Machine-learning estimates, not calculations

According to estimated HSE06, In_i with charge +3 in MoS2 (bulk 2H) has a long-range migration barrier of 1.29 eV. According to ML-estimated r2SCAN, He on interstitial sites with charge +2 in crystalline InGaZnO4, with Ga and Zn ordered in rows has a migration barrier of 1.22 eV. At the estimated r2SCAN level, diffusing P interstitials in the 0 charge state in ZnSe (zinc-blende) shows a hopping barrier for long-range diffusion of 0.75 eV. According to ML-predicted r2SCAN, Cl_O bound to a nearest-neighbour O vacancy carrying total charge +3 in Y2O3 (bixbyite) has a diffusion barrier of 1.7 eV. According to estimated HSE06, As on interstitial sites [+3] in LaAlO3 (rhombohedral) has an activation energy for migration of 1.92 eV. According to ML-estimated r2SCAN, migration of interstitial platinum in CdTe (F-43m) (zinc-blende, charge +2) has a migration barrier of 0.81 eV. According to ML-r2SCAN, Al substituting Si and migrating via a Si vacancy in TiSi2 (Fddd) (C54) has a migration barrier of 1.06 eV. According to ML-r2SCAN, F on the C site paired with a C vacancy, q = -1 in SiC (3C) has an energy barrier for diffusion (excluding formation) of 3.95 eV. At the ML-estimated r2SCAN level, vacancy-assisted C on Au sites (with V_Au) in fcc Au shows a migration barrier of 0.68 eV. At the ML-r2SCAN level, diffusing C interstitials, q = 0 in In2O3 (bixbyite) shows a rate-limiting migration barrier of 2.12 eV. At the ML-estimated r2SCAN level, the +4 state of Mn_int in Hf0.5Zr0.5O2 in hafnia's polar orthorhombic form, with Hf and Zr in alternate (001) planes shows an activation energy for migration of 2.47 eV. At the estimated r2SCAN level, vacancy-mediated O_Ta (V_Ta partner) in TaN (WC-type) shows a diffusion barrier of 4.35 eV. According to ML-r2SCAN, Mo on interstitial sites, q = +1 in InP (zinc-blende) has a hopping barrier for long-range diffusion of 1.01 eV. According to surrogate HSE06, O migration by the interstitial mechanism in AlAs (F-43m) (zinc-blende, charge -2) has an energy barrier for diffusion (excluding formation) of 2.09 eV. At the surrogate r2SCAN level, the Mo interstitial in the +3 charge state in ZnO (P63mc) (wurtzite) shows a kinetic barrier to long-range diffusion of 1.26 eV. At the ML-predicted HSE06 level, Lu in interstitial configuration carrying total charge +3 in HfO2 (polar orthorhombic) shows a migration barrier of 2.54 eV.